Ga14FeNi (space group Amm2)
functional: ML-r2SCAN meta-GGA
intraband plasma frequency: 4.46 eV

Ge4IrLa2Mg3 (space group P-4m2)
functional: ML-r2SCAN meta-GGA
intraband plasma frequency: 3.59 eV

Ag7Ni (space group Fm-3m)
functional: ML-r2SCAN meta-GGA
intraband plasma frequency: 6.22 eV

Mn8In4Sn3Sb (space group P-42m)
functional: ML-r2SCAN meta-GGA
intraband plasma frequency: 3.05 eV